Within ML-r2SCAN, a neutral Al vacancy in Al3BN3 [P4/mmm] (Al-rich) is found to have an E_f of 0.16 eV.

Within ML-r2SCANh, TaGa3Ra3Si2O14 [P321] (remark: without LO-TO splitting) is found to have a highest-frequency Γ mode without LO–TO splitting of 996 cm^-1.

AgGaAtI [P1] was studied in ML-HSE06, where its ion-clamped dielectric constant equals 6.18.

a LaScO3/SrSnO3 heterostructure, strained to BaTiO3 (001) was studied in an ML model of a dielectric-dependent hybrid + spin-orbit coupling (remark: this method failed a lab check), where its conduction band offset ΔEc (positive if lower in LaScO3) equals -2.50 eV.

Within ML-HSE06, non-crystalline GeON0.67 (remark: a learned potential made the glass) is found to have a predicted band gap including tail states of 3.30 eV.

Within ML-r2SCAN+rVV10, V2Na3S11 [C2/c] is found to have an effective mass (holes) of 7.5 mₑ.

Within ML-r2SCAN, a neutral Ru vacancy in Ru2MoV5 [I4/mmm] (ruthenium-rich environment) is found to have an E_f of 3.36 eV.

Within an ML model of a learned potential, non-crystalline Si40As28Se32 (at.%) is found to have a volumetric mass density of 3.58 g/cm³.

GeS monolayer contacted by ZrC (100) was studied in ML-r2SCAN+rVV10, where its work of adhesion W_adh for rigid separation equals 1.03 J/m².

the Ca (111)/KCl (110) (rock salt type) interface was studied in ML-r2SCAN+rVV10 (remark: this method failed a lab check), where its ideal work of separation equals 0.35 J/m².

Within ML-r2SCAN, MgSeO3 [Ama2] is found to have an effective mass (holes) of 2.88 mₑ.

Within ML-r2SCAN, a dilute Ru impurity in Al [P63/mmc] is found to have a solution enthalpy referenced to the pure solute element of -1.83 eV.

K2Li2GeS4 [C2/c] was studied in ML-r2SCAN+rVV10, where its CBM effective mass equals 0.76 mₑ.

Fe(110) on WSi2(101) (molybdenum disilicide structure) was studied in ML-r2SCAN+rVV10 (remark: this method failed a lab check), where its ideal work of separation equals 4.23 J/m².

crystalline Ta3Mo/a-HfO2 was studied in ML-r2SCAN (remark: a learned potential made the glass), where its work of adhesion Wad for rigid separation equals 3.22 J/m².

Within ML-r2SCAN+rVV10 with HSE06 band edges, Pm-3m PdCu3(111) on P63/mmc K3Sb(10-10), fit 4 (remark: this method failed a lab check) is found to have an electron injection barrier of 0.06 eV.